Machine-learning estimates, not calculations

Compound, Functional, Remark, Work of separation [J/m²]
rhombohedral CaCN2(01-12) with a cubic YPt2(110) overlayer, surrogate r2SCAN+rVV10, this method failed a lab check: work of separation, 1.1
orthorhombic K2S3(010) with a cubic NdZn(100) overlayer, surrogate r2SCAN+rVV10, this method failed a lab check: work of separation, 2.4
TiN(001) in contact with rhombohedral trifluoride-type AlF3(10−10), surrogate r2SCAN+rVV10, this method failed a lab check: a work of adhesion's change between two substrates, 0.4
Fm-3m Pt(111) on P63/mmc AuSn(10-10), surrogate r2SCAN+rVV10, -, 2.5
cubic SrHg(110) with a cubic NdPt2(110) overlayer, surrogate r2SCAN+rVV10, -, 2.3
tetragonal LuPO4(100) with a tetragonal CuAu(110) overlayer, surrogate r2SCAN+rVV10, this method failed a lab check: work of separation, 0.7
cubic SnF3(100) with a cubic IrAs3(100) overlayer, surrogate r2SCAN+rVV10, -, 0.4
cubic AlSb(110) with a rhombohedral RbNdO2(10-14) overlayer, surrogate r2SCAN+rVV10, -, 0.6
tetragonal PdHg(110) with a monoclinic Pd5B2(100) overlayer, surrogate r2SCAN+rVV10, -, 2.5
tetragonal TaNi2(001) with a tetragonal Gd2BiO2(001) overlayer, surrogate r2SCAN+rVV10, -, 2.7
hexagonal K3P(0001) with a cubic Ta(110) overlayer, surrogate r2SCAN+rVV10, this method failed a lab check: work of separation, 0.6
Im-3m Mo(111) on P-4m2 Si3Ge(110) [diamond structure (100)], surrogate r2SCAN+rVV10, this method failed a lab check: work of separation, 4.1